Estimates, from a fitted model

# ML-estimated highest optical mode frequency [cm-1]
AgTe4Ti = 239
Cu3TeS3H = 1081
cesium carbide CsC = 1692
ErAg3Cl6 = 271
CuTe2S3I2 = 389
GeP2Se6 = 470
Na2Te5 [Pnma] = 179
copper oxide Cu2O5 [Pnma, orthorhombic] = 885
strontium bismuth oxide SrBi2O4 = 640
Ga3GdO12Sb4 = 798
neodymium nickel tin oxide Nd2NiSnO6 = 675
Sr2Fe0.12Ni0.88TeO6 = 755
manganese indium silicide MnIn2Si2 = 386
Mn4O9P2 = 1080
intermetallic Y0.9Tm0.1 = 156
B4N0.1C0.9 = 1527